formula	method	remark	barrier height for electrons going from the first layer to the second layer [eV]
In0.375Ga0.625N/In0.3125Al0.5625Ga0.125N heterostructure, coherently strained to (0001)-oriented GaN	ML-HSE06 with spin–orbit coupling	this method failed a lab check	0.66
tin/In0.0625Ga0.9375As heterostructure, coherently strained to (001)-oriented GaAs	ML-HSE06 with spin–orbit coupling	this method failed a lab check	-0.06
Al0.1875Ga0.8125As/In0.0625Al0.9375As heterostructure, coherently strained to (001)-oriented Ge	ML-HSE06 with spin–orbit coupling	this method failed a lab check	0.01
Al0.375Ga0.625As0.8125P0.1875/Hg0.125Mg0.875S heterostructure, coherently strained to (001)-oriented GaP	ML-HSE06 with spin–orbit coupling	this method failed a lab check	-0.25
CdS0.5Se0.5/In0.0625Ga0.9375Sb heterostructure, coherently strained to (110)-oriented MgS0.3125Te0.6875	ML-HSE06 with spin–orbit coupling	this method failed a lab check	0.60
In0.875Ga0.125As0.25P0.75/In0.375Ga0.625As0.9375P0.0625 on InP(001)	ML-HSE06 with spin–orbit coupling	this method failed a lab check	-0.16
GaAs0.625P0.1875Sb0.1875/In0.625Ga0.375As on GaAs(110)	ML-HSE06 with spin–orbit coupling	this method failed a lab check	-0.51
In0.125Al0.375Ga0.5N/Al0.9375Ga0.0625N heterostructure, coherently strained to (0001)-oriented GaN	ML-HSE06 with spin–orbit coupling	this method failed a lab check	1.21
gallium antimonide/magnesium selenide heterostructure, coherently strained to (001)-oriented Al0.3125Ga0.6875Sb	ML-HSE06 with spin–orbit coupling	this method failed a lab check	0.32
Zn0.5625Cd0.0625Mg0.375S0.125Te0.875/In0.6875Ga0.3125As0.375Sb0.625 heterostructure, coherently strained to (001)-oriented GaSb	ML-HSE06 with spin–orbit coupling	this method failed a lab check	-1.06
germanium/GaAs0.9375P0.0625 heterostructure, coherently strained to (001)-oriented AlP	ML-HSE06 with spin–orbit coupling	this method failed a lab check	0.13
In0.5625Al0.1875Ga0.25As/Hg0.1875Zn0.375Mg0.4375S on GaAs(001)	ML-HSE06 with spin–orbit coupling	this method failed a lab check	0.17
ZnSe0.4375Te0.5625/In0.3125Ga0.6875As0.1875Sb0.8125 heterostructure, coherently strained to (001)-oriented GaSb	ML-HSE06 with spin–orbit coupling	this method failed a lab check	-0.47
Al0.1875Ga0.8125As0.1875P0.8125/GaAs0.25Sb0.75 heterostructure, coherently strained to (110)-oriented Si0.78125Ge0.21875	ML-HSE06 with spin–orbit coupling	this method failed a lab check	-0.34
InP/Al0.5625Ga0.4375As0.5Sb0.5 on In0.9375Al0.0625As(001)	ML-HSE06 with spin–orbit coupling	this method failed a lab check	0.61
In0.9375Al0.0625As0.875Sb0.125/In0.4375Al0.5625As0.75Sb0.25 on GaAs(001)	ML-HSE06 with spin–orbit coupling	this method failed a lab check	0.66
GaAs0.25P0.75/Al0.625Ga0.375As0.5625P0.4375 heterostructure, coherently strained to (110)-oriented In0.35Ga0.65As	ML-HSE06 with spin–orbit coupling	this method failed a lab check	0.25
Al0.1875Ga0.8125Sb/Al0.0625Ga0.9375As0.125Sb0.875 heterostructure, coherently strained to (001)-oriented In0.8125Ga0.1875As	ML-HSE06 with spin–orbit coupling	this method failed a lab check	-0.24
indium arsenide/In0.875Al0.125P heterostructure, coherently strained to (001)-oriented InP0.9375Sb0.0625	ML-HSE06 with spin–orbit coupling	this method failed a lab check	0.64
In0.125Ga0.875As0.8125P0.1875/Cd0.375Mg0.625S0.125Se0.6875Te0.1875 heterostructure, coherently strained to (001)-oriented GaSb	ML-HSE06 with spin–orbit coupling	this method failed a lab check	0.69
Al0.8125Ga0.1875Sb/gallium antimonide heterostructure, coherently strained to (001)-oriented InAs	ML-HSE06 with spin–orbit coupling	this method failed a lab check	-0.37
silicon/gallium arsenide heterostructure, coherently strained to (001)-oriented GaAs	ML-HSE06 with spin–orbit coupling	this method failed a lab check	0.62
In0.125Ga0.875Sb/In0.125Al0.4375Ga0.4375Sb heterostructure, coherently strained to (001)-oriented InAs	ML-HSE06 with spin–orbit coupling	this method failed a lab check	0.42
InAs/Cd0.6875Mg0.3125S0.1875Se0.8125 on Zn0.375Cd0.625Se(001)	ML-HSE06 with spin–orbit coupling	this method failed a lab check	0.50